Surrogate-model predictions

| crystal | space group | system | functional | remark | result |
|---|---|---|---|---|---|
| rhombohedral LaAlO3 | R-3c | Li on La's site next to Sr on La's site | surrogate DFT-HSE06 | shallow levels aren't counted | (1-/0) CTL above the VBM 0.5 eV |
| 4H-carborundum | P63mc | defect pair of a scandium-on-silicon substitution and vanadium at an interstitial site | ML-estimated DFT-HSE06 | shallow levels aren't counted | (1+/2+) CTL above the VBM 1.04 eV |
| rutile TiO2 | P42/mnm | P on O's site next to interstitial N | estimated DFT-HSE06 | shallow levels aren't counted | (2+/4+) CTL above the VBM 2.12 eV |
| cubic Y2O3 | Ia-3 | Cd on Y's site next to Zr on Y's site | ML-predicted DFT-HSE06 | shallow levels aren't counted | (0/1+) CTL above the VBM 0.78 eV |
| zinc blende indium monophosphide | F-43m | Ba_In–Be_In center | ML-DFT-HSE06 | shallow levels aren't counted | (2-/1-) CTL above the VBM 0.77 eV |
| zinc blende ZnS | - | Al_Zn–La_Zn center | ML-DFT-HSE06 | shallow levels aren't counted | (0/2+) CTL above the VBM 3.33 eV |
| hexagonal La2O3 | P-3m1 | Sb on La's site next to interstitial Fe | estimated DFT-HSE06 | shallow levels aren't counted | (1+/3+) CTL above the VBM 2.73 eV |
| zinc-blende SiGe | F-43m | interstitial N next to interstitial O, an ordered alloy | ML-predicted DFT-HSE06 | shallow levels aren't counted | (1-/0) CTL above the VBM 0.57 eV |